Se2P (P1) by ML-r²SCAN+rVV10 and r²SCAN → wavenumber of the most intense infrared band 291 1/cm
MoTiIn (P1) by ML-DFT-r2SCAN → Young's modulus of elasticity 147 GPa
Mn2InCrS6 (P4mm) by ML-r²SCAN+rVV10 → hydrostatic bulk modulus 61 GPa
SrCaAlAg (F-43m) by ML-DFT-r2SCAN → Im ε_inter at ħω = 3 eV 6.75
ZnScInTe4 (Imma), at 300 K by ML-DFT-r2SCAN → median free path of the heat carriers 75 nm
SrAgScS3 (P21/m) by ML-DFT-r2SCAN → phonon free energy Fph(50 K) 31.9 meV per atom
Zr2RhAg (P4/mmm) by ML-DFT-r2SCAN → small-sphere absorption in water over the 400–700 nm range 22.8 μm²/μm³
YTiSbO6 (C2/c) by ML-r²SCAN shifted to the HSE06 gap → direct absorption onset at α = 10 μm⁻¹ 5.18 eV
HgSc2S4 (Fd-3m), at 300 K by ML-DFT-r2SCAN → Cv-weighted anharmonic phonon linewidth as % of frequency 2.29
YSbSe3 (P21/m), magnesium substituting for yttrium (Mg_Y) by ML-DD-RSH-CAM (remark: further charges may be stable) → charge-state transition level (0/−1) under the CBM 1.36 eV
BAs (110) (F-43m) by ML-r²SCAN+rVV10 → mean tensile surface stress (τ11 + τ22)/2 0.44 N/m
LiLa2FeO6 (R-3), T = 300 K by ML-r²SCAN+U → Wigner coherence term as a percentage of total κL 15.9